Neural-network predictions for possibly hypothetical materials (not first-principles results).

compound & symmetry & theory & E$_{form}$ [eV/atom] \\
\hline
RbNaLiFeO3 & P32 & ML-r2SCAN & -1.7 \\
Na2SiSe3 & Cmc21 & ML-rev-vdW-DF2 & -0.8 \\
GdTm2Fe & Pnma & ML-r²SCAN+rVV10 & 0.0 \\
trigonal H$_{5}$I$_{3}$NP$_{7}$Sc & P$\bar{3}$m1, #164 & ML-r²SCAN+rVV10 & -0.4 \\
tetragonal AgMgSe$_{3}$Tl & I$\bar{4}$2d, #122 & ML-r²SCAN+rVV10 & -0.6 \\
In2SbTe4 & R-3m & ML-rVV10 & -0.2 \\
monoclinic Cu$_{5}$MgTe$_{4}$ & C2, #5 & ML-PBEsol & -0.1 \\
monoclinic GaHf$_{4}$N$_{3}$Zr$_{3}$ & Pm, #6 & ML-r²SCAN+rVV10 & -1.3 \\
monoclinic CdIn$_{2}$S$_{2}$Se$_{2}$ & C2, #5 & ML-r²SCAN+rVV10 & -0.7 \\
orthorhombic AlFeO$_{4}$Zn & Cmcm, #63 & ML-r2SCAN & -2.2 \\
tetragonal Al$_{3}$Co$_{6}$Mn$_{2}$Ni & I4/mmm, #139 & ML-r2SCAN & -0.4 \\
orthorhombic FrLa$_{2}$LiS$_{4}$ & Cmcm, #63 & ML-r²SCAN+rVV10 & -2.2 \\